# Approximate values from a learned model (not simulated directly)

We ran ML-r²SCAN on GaNiMn [No. 107] and found that its plasma frequency is 6.39 eV.
When NpRh2Si2 [I4/mmm] is calculated with ML-r²SCAN, the plasma frequency is 2.99 eV.
When Rh$_{15}$Ga$_{4}$TlAl$_{2}$Sc$_{2}$ [No. 38] is calculated with ML-r²SCAN, the plasma frequency is 2.96 eV.
We ran ML-r²SCAN on In$_{3}$Cu$_{2}$PdMg$_{3}$ [No. 189] and found that its plasma frequency is 5.83 eV.
We ran ML-r²SCAN on PbNi$_{2}$Mg$_{6}$ [No. 71] and found that its plasma frequency is 3.67 eV.
When AlSn$_{2}$Pt$_{4}$Sc [No. 166] is calculated with ML-r²SCAN, the plasma frequency is 5.35 eV.
When Zr2AgRuAu2 [P4/mmm] is calculated with ML-r²SCAN, the plasma frequency is 3.99 eV.
We ran ML-r²SCAN on AlGaCu$_{4}$Ti$_{2}$ [No. 123] and found that its plasma frequency is 4.20 eV.